Machine-learning estimates, not calculations

Within ML-estimated r²SCAN+rVV10, a Nb5Se4(110)/Pt5Se4(001) junction is found to have an ideal work of separation (W_sep) of 1.1 J/m^2. the K(110)–YAlO3(100) interface was studied in ML-estimated r²SCAN+rVV10 (remark: this method failed a lab check: a work of adhesion's change between two substrates), where its separation work equals 0.6 J/m^2. Within ML-estimated r²SCAN+rVV10, a CdTe(100)/TbNiSb(100) junction is found to have an ideal work of separation (W_sep) of 1.4 J/m^2. Within ML-estimated r²SCAN+rVV10, a Sb2S3(100)/SiGe(110) junction is found to have an ideal work of separation (W_sep) of 1 J/m^2. F-43m SiC(110) on Pm-3m Sr3BiN(110) was studied in ML-estimated r²SCAN+rVV10, where its ideal work of separation (W_sep) equals 1.5 J/m^2. Within ML-estimated r²SCAN+rVV10, a tetragonal YSi2(001)/Nb6C5(021) junction is found to have an ideal work of separation (W_sep) of 2.5 J/m^2. Within ML-estimated r²SCAN+rVV10, a Nb(110)/rhombohedral Al2O3(01-12) junction (remark: this method failed a lab check: work of separation) is found to have an ideal work of separation (W_sep) of 1.9 J/m^2. a Na(111)/Gd3BiO3(20-1) junction was studied in ML-estimated r²SCAN+rVV10 (remark: this method failed a lab check: work of separation), where its ideal work of separation (W_sep) equals 1.2 J/m^2. Within ML-estimated r²SCAN+rVV10, P63/mmc Ti(0001) on Fm-3m Cu(100) is found to have an ideal work of separation (W_sep) of 4.3 J/m^2. the NiAl(110)–W2C(111) interface was studied in ML-estimated r²SCAN+rVV10 (remark: this method has passed no lab check, and failed one on pairs that react), where its separation work equals 3.1 J/m^2. Within ML-estimated r²SCAN+rVV10, an InGaN2(100) [wurtzite (11-20)]/SiS2(010) junction is found to have an ideal work of separation (W_sep) of 0.5 J/m^2. Within ML-estimated r²SCAN+rVV10, a cubic TaN(100)/Ta2Ni(101) junction is found to have an ideal work of separation (W_sep) of 4.2 J/m^2. a LiF(100)/ZnAs2(100) junction was studied in ML-estimated r²SCAN+rVV10, where its ideal work of separation (W_sep) equals 0.2 J/m^2. Fd-3m LaRh2(110) on I-42d ZnSiAs2(110) was studied in ML-estimated r²SCAN+rVV10 (remark: this method failed a lab check: work of separation), where its ideal work of separation (W_sep) equals 2.6 J/m^2. Within ML-estimated r²SCAN+rVV10, I4/mmm In(110) on Pnma SnS(100) (remark: this method failed a lab check: work of separation) is found to have an ideal work of separation (W_sep) of 0.4 J/m^2. a bcc W(110)/SrZnF4(101) junction was studied in ML-estimated r²SCAN+rVV10 (remark: this method failed a lab check: work of separation), where its ideal work of separation (W_sep) equals 1.4 J/m^2. Within ML-estimated r²SCAN+rVV10, Fd-3m MgCu2(110) on Pmmn TaNi3(001) is found to have an ideal work of separation (W_sep) of 3.4 J/m^2. Within ML-estimated r²SCAN+rVV10, P63/mmc La(0001) on Fm-3m TaC(100) is found to have an ideal work of separation (W_sep) of 2.5 J/m^2. a Ru2B3(10-11)/TbTe(100) junction was studied in ML-estimated r²SCAN+rVV10, where its ideal work of separation (W_sep) equals 2.2 J/m^2. a Ca2Nb2O7(110)/ZnTe(110) junction was studied in ML-estimated r²SCAN+rVV10, where its ideal work of separation (W_sep) equals 0.3 J/m^2. P6/mmm YCo5(0001) on Fm-3m Ir(111) was studied in ML-estimated r²SCAN+rVV10, where its ideal work of separation (W_sep) equals 4.8 J/m^2. P-3m1 Sb2Te(0001) on Fm-3m Cs2ZrCl6(100) was studied in ML-estimated r²SCAN+rVV10 (remark: this method failed a lab check: work of separation), where its ideal work of separation (W_sep) equals 0.1 J/m^2. Within ML-estimated r²SCAN+rVV10, a Sc3InN(100)/Sb2Te3(0001) junction (remark: this method failed a lab check: work of separation) is found to have an ideal work of separation (W_sep) of 2 J/m^2. Within ML-estimated r²SCAN+rVV10, Fd-3m NdPt2(100) on Fm-3m Rh2P(100) is found to have an ideal work of separation (W_sep) of 3.9 J/m^2. Within ML-estimated r²SCAN+rVV10, P6/mmm BaAg5(10-10) on Pm-3m MgAu(110) is found to have an ideal work of separation (W_sep) of 1.6 J/m^2. Within ML-estimated r²SCAN+rVV10, a Ba2ZrO4(001)/YF3(010) junction is found to have an ideal work of separation (W_sep) of 0.4 J/m^2. a VB2(10-12)/YPtSb(100) junction was studied in ML-estimated r²SCAN+rVV10 (remark: this method failed a lab check: work of separation), where its ideal work of separation (W_sep) equals 2.6 J/m^2. Tl(0001) on GaPO4(01−12) (berlinite structure) was studied in ML-estimated r²SCAN+rVV10 (remark: this method failed a lab check: a work of adhesion's change between two substrates), where its separation work equals 0.3 J/m^2. a Hf(10-10)/Cu6Sn5(100) junction was studied in ML-estimated r²SCAN+rVV10, where its ideal work of separation (W_sep) equals 3 J/m^2. a CoSi2(111)/ScNi2(111) junction was studied in ML-estimated r²SCAN+rVV10, where its ideal work of separation (W_sep) equals 4 J/m^2. Within ML-estimated r²SCAN+rVV10, a hexagonal C(0001)/NaO(10-10) junction (remark: this method failed a lab check: work of separation) is found to have an ideal work of separation (W_sep) of 0.4 J/m^2. P4/mbm Nb3B2(110) on Pca21 ZrO2(110) was studied in ML-estimated r²SCAN+rVV10 (remark: this method failed a lab check: work of separation), where its ideal work of separation (W_sep) equals 2.3 J/m^2.